Estimates for ideal, clean interfaces

According to ML-estimated r2SCAN+rVV10, Nb4N5(001) deposited on WN(0001) has a work of separation of 4.36 J/m².
According to ML-estimated r2SCAN+rVV10, Zr(0001) on YF3(001) (β-YF3 structure) (remark: this method failed a lab check: a work of adhesion's change between two substrates) has a work of separation of 1.37 J/m².
According to ML-estimated r2SCAN+rVV10, PdCu3(111) deposited on Na3OCl(110) (remark: this method failed a lab check: work of separation) has a work of separation of 0.72 J/m².
According to ML-estimated r2SCAN+rVV10, NbTe2(10-1) deposited on La10Si8O3(10-10) has a work of separation of 1.09 J/m².
According to ML-estimated r2SCAN+rVV10, Pt(111) deposited on TaSb2(001) has a work of separation of 4.46 J/m².
At the ML-estimated r2SCAN+rVV10 level, CrB(021) deposited on HfS2(0001) (remark: this method failed a lab check: work of separation) shows a work of separation of 1.98 J/m².
According to ML-estimated r2SCAN+rVV10, BaBr2(101) deposited on ScAlN2(010) [wurtzite (10-10)] has a work of separation of 1 J/m².
At the ML-estimated r2SCAN+rVV10 level, P63/mmc Pt2Si3(10-10) on Pnma CuSbS2(001) (remark: this method failed a lab check: work of separation) shows a work of separation of 1 J/m².
According to ML-estimated r2SCAN+rVV10, P42/mnm CoGa3(100) on Imm2 Cu2SnTe3(010) has a work of separation of 1.27 J/m².
At the ML-estimated r2SCAN+rVV10 level, LaTe(100) deposited on Zr9S2(001) shows a work of separation of 1.58 J/m².
According to ML-estimated r2SCAN+rVV10, Li2CN2(101) deposited on Ca4Sb2O(001) has a work of separation of 0.6 J/m².
According to ML-estimated r2SCAN+rVV10, C2/m TaAs2(20-1) on I-42m V3S(110) has a work of separation of 2.69 J/m².
At the ML-estimated r2SCAN+rVV10 level, LiPd(10-10) deposited on BaMoO3(110) shows a work of separation of 1.53 J/m².
According to ML-estimated r2SCAN+rVV10, Ru(10-11) deposited on Cu6Sn5(110) has a work of separation of 3.39 J/m².
At the ML-estimated r2SCAN+rVV10 level, Cr3C(011) deposited on VIr3(110) shows a work of separation of 5.84 J/m².
At the ML-estimated r2SCAN+rVV10 level, AlP(111)A deposited on Ga2Te5(100) shows a work of separation of 0.87 J/m².